## Pt₁₂Ga₃Mg (001) surface [#123]
ML-r2SCAN meta-GGA results
work function Φ: 4.70 eV

## amorphous As–Sb–Te (9 at.% As, 12 at.% Sb and 79 at.% Te)
ML-r²SCAN+rVV10 results
remark: a learned potential made the glass
gravimetric density: 5.75 g cm⁻³

## garnet-type Ca₃Zn₃Te₂O₁₂, N-for-O substitution
ML-HSE06 hybrid DFT results
remark: further charges may be stable
acceptor ionization energy (0/-1): 2.61 eV

## YPt2 on H-terminated diamond(001)
ML-r2SCAN meta-GGA results
γ_int: 1.62 J m-2

## YSb on AlGaAs₂(110)
ML-r2SCAN meta-GGA results
γ_int: 0.40 J m-2

## Ca₃Pt₂Cu₄ [#12]
ML-r2SCAN meta-GGA results
plasma frequency ωp: 4.38 eV

## monolayer Bi2Se3 on NbN(100)
ML-r²SCAN+rVV10 results
unrelaxed interfacial cleavage energy: 1.55 J m-2

## LiNdS₂ [#141], S-on-Li antisite defect
ML-HSE06 hybrid DFT results
remark: further charges may be stable; 4f levels left out
(+1/0) defect level above the top of the valence band: 1.16 eV

## C7H11MnN5O7 [P-1]
ML-r²SCAN+rVV10 results
predicted band gap: 1.75 eV

## amorphous Sc–Se–S (35 at.% Sc, 40 at.% Se and 25 at.% S)
ML-r²SCAN+rVV10 results
remark: a learned potential made the glass
E: 49.3 GPa

## Mg₆Be₂TeSe₂S₅ [#115]
ML-r2SCAN meta-GGA results
rigidity modulus: 25.2 GPa

## film of Sb(0001) on rutile-structured TiO₂(101)
ML-r²SCAN+rVV10 results
remark: this method failed a lab check
interfacial cleavage energy: 0.30 J m-2

## amorphous Si55Ni25Al20 oxide
ML-r2SCAN meta-GGA results
remark: a learned potential made the glass
formation energy per atom (ΔEf): -2.79 eV atom⁻¹

## 1L-SnO supported on Ti₂CCl₂
ML-r²SCAN+rVV10 with HSE06 band edges results
remark: this method failed a lab check
Schottky barrier Φn: 2.63 eV

## Pt3Sn(111) on ZnO(10−10) (wurtzite structure)
ML-r²SCAN+rVV10 with HSE06 band edges results
Schottky barrier Φn: 0.49 eV

## GdSi₃Ni₃AgAu₂ [#107]
ML-r²SCAN+rVV10 results
E_form: -0.47 eV atom⁻¹

## 1L-GaTe supported on Bi(0001)
ML-r²SCAN+rVV10 results
unrelaxed interfacial cleavage energy: 0.23 J m-2

## MgZn₄InAlO₈ (001) surface [#14]
ML-r2SCAN meta-GGA results
VBM depth below vacuum: 6.30 eV

## CeWO₃(SeO₃) [#14]
ML-r2SCAN meta-GGA results
hole effective mass: 21.3 m0

## Gd9Nb2VO18 [Pmc21]
ML-r2SCAN meta-GGA results
electronic part of the relative permittivity at the r²SCAN level: 5.26

## La₆TaCo₃Ge₆Ir₁₅Ru₃ [#38]
ML-r2SCAN meta-GGA results
bulk modulus B0: 191 GPa

## Pm-3m Ni3Ge(111) on Fm-3m HgF2(100)
ML-r²SCAN+rVV10 with HSE06 band edges results
remark: this method failed a lab check
Schottky barrier Φn: 0.15 eV

## ordered BaTe₀.₅S₀.₅ [#166]
ML-r2SCAN meta-GGA results
rigidity modulus: 21.1 GPa

## 1L-PtSe₂ supported on Ru(11-20)
ML-r²SCAN+rVV10 results
unrelaxed interfacial cleavage energy: 3.88 J m-2